Estimated by a model fitted to DFT

[estimated HSE06] 4H-SiC [P63mc], first-neighbour pair formed by B substituting for C and Ge occupying one C site (remark: shallow levels aren't counted): (+1/0) level measured from the valence band maximum = 0.78 eV
[surrogate HSE06] monoclinic HfO2, single Sn atom replacing Hf and the K_i defect side by side: complex binding energy for total charge -1 = 0.8 eV
[ML-estimated HSE06] InGaZnO4 [P2/m], B_Zn-Nb_Zn complex, an ordered alloy (remark: shallow levels aren't counted): ε(+3/+2) referenced to the valence band edge = 2.4 eV
[surrogate HSE06] diamond cubic Si, Si_i defect next to a single Pt atom replacing Si: complex binding energy for total charge +2 = 1.85 eV